Neural-network predictions (not first-principles results):

crystal  space group  method  remark  result
intermetallic Hf3Rh2Mg2  I4/mmm  ML-r²SCAN  -  estimated band gap 0.00 eV
Rh3Te2 on Cd2SeTe(001)  -  ML-r²SCAN with HSE06 band edges  this method failed a lab check  electron barrier 0.26 eV